| crystal | symmetry | case | functional | result |
|---|---|---|---|---|
| Ca₄InSnP₂ | Amm2, no. 38 | - | ML-r2SCAN+rVV10 | reflectivity at 550 nm 41.6 % |
| Sc₃Ga₁₅CoIr₂ | P-3, no. 147 | - | ML-r2SCAN | imaginary dielectric function ε2 (interband only) at 3 eV 20.5 |
| AlSbTe | Pnma, no. 62 | evaluated at temperature T = 300 K | ML-r2SCAN | c-axis phonon thermal conductivity kph 2.15 W/(m·K) |
| MgNiCa | Imma | - | ML-r2SCAN | imaginary dielectric function ε2 (interband only) at 0.75 eV 43.7 |